Estimates for ideal, clean interfaces

With estimated r²SCAN+rVV10, we obtain for P4/nmm ZrSiSe(001) on P-4m2 InGaAs2(001) [zincblende (100)] (remark: this method failed a lab check: work of separation) an ideal work of separation (W$_{sep}$) of 0.36 J m-2.
Calculations on the TiTc(110) [Pm-3m]/Si(110) [Fd-3m] interface with estimated r²SCAN+rVV10 (remark: this method failed a lab check: work of separation) yield an ideal work of separation (W$_{sep}$) of 4.3 J m-2.
With estimated r²SCAN+rVV10, we obtain for Re(0001) on Y-ended YB$_{2}$(11−21) (aluminium diboride structure) (remark: this method has passed no lab check, and failed one on pairs that react) a separation work of 2.57 J m-2.
With estimated r²SCAN+rVV10, we obtain for the MgPd(100) [Pm-3m]/TmTl(111) [Pm-3m] interface an ideal work of separation (W$_{sep}$) of 2.75 J m-2.
With estimated r²SCAN+rVV10, we obtain for Pm-3m FeCo(110) on Immm V3B4(110) an ideal work of separation (W$_{sep}$) of 4.52 J m-2.
Calculations on Im-3m Cs(110) on P-3m1 ZrTe2(0001) with estimated r²SCAN+rVV10 yield an ideal work of separation (W$_{sep}$) of 0.85 J m-2.
With estimated r²SCAN+rVV10, we obtain for Ir(111) on Al$_{2}$SiO$_{5}$(001) (andalusite structure) (remark: this method failed a lab check: a work of adhesion's change between two substrates) a separation work of 1.11 J m-2.
Calculations on the Nb(110) [Im-3m]/InSb(110) [F-43m] interface with estimated r²SCAN+rVV10 (remark: this method failed a lab check: work of separation) yield an ideal work of separation (W$_{sep}$) of 2.24 J m-2.
With estimated r²SCAN+rVV10, we obtain for the Re(10-10) [P6$_{3}$/mmc]/GaAs(111)A [F-43m] interface (remark: this method failed a lab check: work of separation) an ideal work of separation (W$_{sep}$) of 2.63 J m-2.
Calculations on P4/mmm FePd(101) on R-3m NaScO2(10-14) with estimated r²SCAN+rVV10 (remark: this method failed a lab check: work of separation) yield an ideal work of separation (W$_{sep}$) of 0.79 J m-2.
With estimated r²SCAN+rVV10, we obtain for the ScRh$_{3}$(100) [Pm-3m]/CaS(100) [Fm-3m] interface (remark: this method failed a lab check: work of separation) an ideal work of separation (W$_{sep}$) of 1.86 J m-2.
Calculations on the TbZn(110) [Pm-3m]/Sc$_{2}$O$_{2}$S(0001) [P6$_{3}$/mmc] interface with estimated r²SCAN+rVV10 (remark: this method failed a lab check: work of separation) yield an ideal work of separation (W$_{sep}$) of 1.27 J m-2.
With estimated r²SCAN+rVV10, we obtain for the LaAlO$_{3}$(110) [Pm-3m]/HfSe$_{3}$(001) [P2$_{1}$/m] interface an ideal work of separation (W$_{sep}$) of 0.45 J m-2.
With estimated r²SCAN+rVV10, we obtain for the Ba$_{2}$Nb$_{5}$O$_{9}$(001) [P4/mmm]/Ta$_{2}$Se(001) [P4/nmm] interface an ideal work of separation (W$_{sep}$) of 0.79 J m-2.
Calculations on the MoSi$_{2}$(110) [I4/mmm]/GaAs(111)B [F-43m] interface with estimated r²SCAN+rVV10 (remark: this method failed a lab check: work of separation) yield an ideal work of separation (W$_{sep}$) of 1.65 J m-2.
With estimated r²SCAN+rVV10, we obtain for the LaGa$_{2}$(0001) [P6/mmm]/MgPd(111) [Pm-3m] interface an ideal work of separation (W$_{sep}$) of 2.94 J m-2.